However they are worded, all statements below give machine-learned estimates of the named method's results, not calculations or measurements. Some random noise has been added.

Method: estimated HSE; property: binding energy Eb (neutral defects, energy cost of separating the pair); structure: a complex of a Te dopant on an O site and a Li interstitial defect in bixbyite In₂O₃ (Ia-3, No. 206); value: -0.15 eV.
According to estimated HSE, the pair binding energy for neutral pair from neutral constituents (> 0 is attractive) for the O–Hf complex (O_{F}–Hfᵢ) in fluorite CaF₂ equals 7.64 eV.
As for the Bi–Ge complex (Bi_Se–Ge_W) in 2H-tungsten(IV) selenide, the association energy for neutral pair from neutral constituents (positive means attraction) with estimated HSE comes out at 0.6 eV.
As for Ta on W's site next to Y on W's site in 2H-WS2 (P63/mmc), the binding energy of the complex for neutral pair from neutral constituents (energy released on pairing) with estimated HSE comes out at 0.41 eV.
For a Cu interstitial adjacent to a Ti interstitial in α-tin monoxide (#129), the binding energy of the complex for neutral pair from neutral constituents (positive means attraction) at the estimated HSE level of theory is 0.17 eV.
Q: What is the estimated HSE pairing energy for neutral defects (> 0 is attractive) for Se on N's site next to interstitial Fe in wurtzite AlN (P63mc)? A: 0.36 eV.
At the estimated HSE level, the Eb for neutral defects (energy cost of separating the pair) for Be_Al-Taᵢ in rhombohedral LaAlO₃ is about 6.1 eV.
System: a N interstitial defect complexed with a Cl interstitial defect (N(i)–Cl(i)) in zircon (O4SiZr); functional: estimated HSE; association energy (neutral defects, > 0 is attractive): 3.3 eV.
Evaluating the complex binding energy (energy cost of separating the pair) for neutral defects for the N_Se–Li_i center in 2H-WSe2 (P63/mmc, no. 194) with estimated HSE gives 2.2 eV.
With the estimated HSE functional, the binding energy Eb (positive = bound) for neutral pair from neutral constituents for a complex of a fluorine interstitial defect and a lithium interstitial defect in anatase TiO2 (I41/amd) works out to 2.6 eV.
Based on estimated HSE, the pairing energy (energy released on pairing) for neutral defects for the scandium–zinc complex (Sc<sub>i</sub>–Zn<sub>Sn</sub>) in cassiterite (SnO<sub>2</sub>) is estimated at 5.9 eV.
